Cu2MgTe2 in P-3m1; ML-HSE; estimated minimum vertical gap between the valence and conduction bands: 1.53 eV
CsAg2NbS4 in I222; ML-r²SCAN; estimated minimum vertical gap between the valence and conduction bands: 1.56 eV
HgZn₄BeTe₆ in C222; ML-HSE; estimated minimum vertical gap between the valence and conduction bands: 2.03 eV
VSb3(PO4)6 in P1; ML-r2SCAN+U; estimated minimum vertical gap between the valence and conduction bands: 1.39 eV
Rb₂BaI₄ in I4̄2d; ML-HSE; estimated minimum vertical gap between the valence and conduction bands: 4.74 eV
Ag₃RuCl₆ in P6₃/m; ML-HSE; estimated minimum vertical gap between the valence and conduction bands: 1.39 eV
ordered CaGe₀.₅Si₀.₅O₂I in P1̄; ML-r²SCAN; estimated minimum vertical gap between the valence and conduction bands: 4.05 eV
Sn2Si2O7 in P-1; ML-r²SCAN; estimated minimum vertical gap between the valence and conduction bands: 3.27 eV
Ag₅BrF₄ in C2/m; ML-r2SCAN+rVV10; estimated minimum vertical gap between the valence and conduction bands: 0.56 eV
NaScTlOF₅ in P3m1; ML-HSE; estimated minimum vertical gap between the valence and conduction bands: 3.97 eV
Tb2Mg(SO4)2(OH)4 in P21/c; ML-r²SCAN (remark: 4f levels left out); estimated minimum vertical gap between the valence and conduction bands: 6.54 eV
C30H44Pb2O4 in P-1; ML-r2SCAN+rVV10; estimated minimum vertical gap between the valence and conduction bands: 3.66 eV
Nd₂CaO₄ in Cmce; ML-r2SCAN+U (remark: 4f levels left out); estimated minimum vertical gap between the valence and conduction bands: 3.72 eV
TeMoO₆ in Amm2; ML-HSE; estimated minimum vertical gap between the valence and conduction bands: 3.07 eV
ordered BaCd₀.₅Zn₀.₅OTe in P2₁/c; ML-r2SCAN+rVV10; estimated minimum vertical gap between the valence and conduction bands: 2.23 eV
Ra₂SiSe₄ in P2₁; ML-HSE; estimated minimum vertical gap between the valence and conduction bands: 3.38 eV
Th7Hf3O20 in P1; ML-HSE; estimated minimum vertical gap between the valence and conduction bands: 5.79 eV
C₁₃H₃₂Cl₂N₂O₂ in P1; ML-r2SCAN+rVV10; estimated minimum vertical gap between the valence and conduction bands: 5.89 eV
Ag2Mg3Cl8 in C2/m; ML-rev-vdW-DF2; estimated minimum vertical gap between the valence and conduction bands: 3.22 eV
Bi₂Mg₆O₉ in Aem2; ML-r2SCAN+U; estimated minimum vertical gap between the valence and conduction bands: 2.51 eV
Al₂In₅AsP₆ in Amm2; ML-GW (G0W0 from HSE06); estimated minimum vertical gap between the valence and conduction bands: 2.02 eV
Rb₂Sr₂BiAs in P4mm; ML-r2SCAN+rVV10; estimated minimum vertical gap between the valence and conduction bands: 1.15 eV
Rb₂BeSiSe₄ in Fddd; ML-HSE; estimated minimum vertical gap between the valence and conduction bands: 3.52 eV
Ba₃SbAs in P2₁/c; ML-r2SCAN+rVV10; estimated minimum vertical gap between the valence and conduction bands: 0.96 eV
C₁₁H₁₁BrO₃ in P2₁; ML-r2SCAN+rVV10; estimated minimum vertical gap between the valence and conduction bands: 3.50 eV
Y₂PdO₄ in Pbca; ML-HSE; estimated minimum vertical gap between the valence and conduction bands: 2.15 eV
KH₂Br₃ in P2₁/m; ML-HSE; estimated minimum vertical gap between the valence and conduction bands: 5.62 eV
Os3IrGaSi3 in R3; ML-HSE; estimated minimum vertical gap between the valence and conduction bands: 1.22 eV
Mg₃OsO₅ in P3₁21; ML-r²SCAN; estimated minimum vertical gap between the valence and conduction bands: 0.56 eV
MgZnNiPtS4 in P42mc; ML-HSE; estimated minimum vertical gap between the valence and conduction bands: 1.68 eV
Al2SiTe in I-42d; ML-r2SCANh; estimated minimum vertical gap between the valence and conduction bands: 1.74 eV
CuMnLuSe3 in P21/m; ML-HSE; estimated minimum vertical gap between the valence and conduction bands: 1.85 eV